PrMg(110) on a potassium tantalate (110) substrate
functional: ML-r2SCAN+rVV10
remark: this method failed a lab check
work of separation: 2.15 J/m²

ScZr16Si7 in I422, neutral Zr vacancy, Zr-rich
functional: ML-DFT (r2SCAN)
formation energy: 1.87 eV

crystalline Pd3Mn on amorphous HfO2 with 7 O/nm² between them
functional: ML-DFT (r2SCAN)
remark: a learned potential made the glass
unrelaxed work of separation: 2.47 J/m²

In₀.₁₈₇₅Al₀.₁₂₅Ga₀.₆₈₇₅As/In₀.₁₂₅Al₀.₇₅Ga₀.₁₂₅P₀.₈₁₂₅Sb₀.₁₈₇₅ heterojunction grown on GaAs(110)
functional: ML-HSE06 with spin–orbit coupling
remark: this method failed a lab check
hole barrier from the first layer into the second: 0.43 eV

AlGaP (Al content 18.75%)/Al₀.₀₆₂₅Ga₀.₉₃₇₅As₀.₃₇₅P₀.₆₂₅ heterojunction grown on Al₀.₄₃₇₅Ga₀.₅₆₂₅P(001)
functional: ML-HSE06 with spin–orbit coupling
remark: this method failed a lab check
electron barrier from the first layer into the second: 0.08 eV

MnPt₂Ga₂ intermetallic in P6₃mc
functional: ML-DFT (r2SCAN)
predicted band gap: 0.00 eV

amorphous C₀.₄₅Si₀.₃₆O₀.₁₉ (2.305 g/cc)
functional: ML-r2SCAN+rVV10
remark: a learned potential made the glass
formation energy: -0.37 eV/atom

RbPt2Te3 in R-3m, interstitial H
functional: an ML model of the study of a defect (r2SCAN+rVV10, against HSE06's band edges)
remark: further charges may be stable
defect's formation energy in mid-gap, under the growth that favours it: 1.54 eV

hexagonal boron nitride (0001) covered by CoGa(110)
functional: ML-r2SCAN+rVV10 with HSE06 band edges
remark: this method failed a lab check
electron barrier: 3.29 eV

yttrium hafnium nitride YHf₃N₂ in P6₃/mmc, (0001)-oriented surface
functional: ML-DFT (r2SCAN)
surface energy: 1.84 J/m²

Li₃Be₃As₂P in Cmcm
functional: ML-GW (G₀W₀@r2SCAN)
predicted band gap: 2.24 eV

ordered CsI₀.₅Br₀.₅ in C2/c
functional: ML-r2SCAN+rVV10
mean electron effective mass: 0.38 electron masses